Approximate values from a learned model for possibly hypothetical materials (not simulated directly):

According to ML-r2SCAN+rVV10 shifted to the HSE06 gap, C<sub>4</sub>H<sub>10</sub>Sn (P-1) has a birefringence at 589 nm of 0.124. At the ML-r2SCAN+U shifted to the HSE06 gap level, Sr<sub>6</sub>CdAs<sub>2</sub>O<sub>12</sub> (C2/m) shows a birefringence at 589 nm of 0.0186.